Surrogate-model predictions

crystal	space group	system	theory	remark	result
InGaZnO4	-	Co atom at an interstitial site in the 0 charge state, ordered crystalline	ML-predicted r2SCAN	-	migration enthalpy 0.36 eV
monoclinic ZrO2	-	Ba on Zr's site next to Cd on Zr's site	surrogate HSE06	-	neutral-state association energy 1.24 eV
alpha-alumina	R-3c	interstitial vanadium neighboring interstitial Li	ML-predicted DFT-HSE06	-	binding energy Eb (positive = bound) for (Li_i-vanadium_i)²⁺ formed from Li_i⁺ + vanadium_i⁺ -0.07 eV
HfZrO4	Pc	Re on Hf's site next to Sr on Hf's site, an ordered alloy	estimated HSE06	shallow levels aren't counted	+2/+1 level, VBM-referenced 0.56 eV
rutile GeO2	P42/mnm	complex of aluminum replacing a germanium atom and a Zn_Ge substitution	ML-HSE06	shallow levels aren't counted	position of the 0/-1 level above the VBM 0.63 eV
cubic Y2O3	-	1NN complex of a single Li atom replacing Y with one La atom in place of a host Y atom	surrogate HSE06	-	binding energy (positive if they attract) (La_Y(0) + Li_Y(0) → La_Y–Li_Y(0)) 0.54 eV
monoclinic HfO2	P21/c	complex of fluorine substituting for oxygen and an extra, interstitial lithium atom	surrogate HSE06	-	binding energy (Fermi level at mid-gap) -0.19 eV
Sc2O3	Ia-3	Fe_Sc–V_Sc complex [-2], bixbyite	ML-predicted r2SCAN	-	migration energy 2.41 eV